Surrogate-model predictions

| Crystal | Symmetry | System | Method | Result |
|---|---|---|---|---|
| rock-salt MgO | - | Ni on the Mg sublattice next to a vacancy left by a missing O atom | ML-predicted HSE06 | binding energy (positive if they attract) (Ni_Mg(-1) + v_O(0) → Ni_Mg–v_O(-1)) 0.74 eV |
| alpha-quartz SiO2 | P3221 | missing oxygen atom paired with an extra, interstitial potassium atom | ML-estimated HSE06 | energy lowering upon pairing, v_O(0) + K_i(-1) → v_O–K_i(-1) 0.87 eV |
| 4H-SiC | P63mc | Ti on C's site next to vanadium (V, which isn't a vacancy) on Si's site | ML-DFT-HSE06 | binding energy of the complex for (Ti_{C}-vanadium_{Si})⁺ from Ti_{C}⁰ + vanadium_{Si}⁺ (positive = bound) 1.1 eV |
| silicon | - | N at an interstitial site and interstitial Na on neighbouring sites | ML-HSE06 | binding energy with the Fermi level at mid-gap 0.91 eV |
| zinc-blende GaP | F-43m | Mo on Ga's site next to interstitial Na | ML-predicted HSE06 | binding energy (positive if they attract) (between neutral defects) 1.15 eV |
| monoclinic HfO2 | - | K-on-Hf substitution paired with one N atom in an interstitial position at nearest-neighbour distance | ML-HSE06 | pair binding energy for a Fermi level at mid-gap 1.22 eV |
| quartz-type GeO2 | - | C on Ge's site next to S on O's site | surrogate HSE06 | binding energy at E_F = the host's own trapped hole's level 1.4 eV |
| rhombohedral LaAlO3 | - | Sn on the La sublattice paired with substitutional Cu on the Al site at nearest-neighbour distance | ML-HSE06 | pair binding energy at total charge +2 0.3 eV |
| zinc-blende GaAs | F-43m | 1NN complex of Mg at a site normally held by Ga with substitutional Mg on the Ga site | ML-estimated HSE06 | binding energy (positive if they attract) (Mg_Ga(-1) + Mg_Ga(-1) → Mg_Ga–Mg_Ga(-2)) -0.32 eV |
| litharge-type SnO | - | nearest-neighbour pair of an extra Be atom between lattice sites and N substituting for O | ML-estimated HSE06 | binding energy at E_F = mid-gap 0.97 eV |
| germanium | - | Te atom occupying a Ge site paired with a Na_i interstitial | ML-estimated HSE06 | binding energy in the neutral charge state 0.13 eV |
| hafnon, HfSiO4 | - | nearest-neighbor pair of C at a Si site and Ag on the Hf site | surrogate HSE06 | complex binding energy for total charge -5 -1.22 eV |
| fluorite CeO2 | - | C replacing an O atom paired with substitutional Ta on the Ce sublattice | ML-predicted HSE06 | binding energy (positive if they attract) (C_O(+6) + Ta_Ce(+1) → C_O–Ta_Ce(+7)) 0.22 eV |
| beta-Ga2O3 | C2/m | O_Ga-W_Ga pair | ML-predicted HSE06 | binding energy in the neutral charge state 2.17 eV |
| diamond | - | complex of one Si atom in place of a host C atom and K at a site normally held by C at nearest-neighbour separation | surrogate HSE06 | fixed-charge binding energy (q = -3) -0.96 eV |
| wurtzite GaN | - | nearest-neighbor pair of a N_i interstitial and hafnium replacing a gallium atom | ML-predicted HSE06 | complex binding energy for total charge +1 0.57 eV |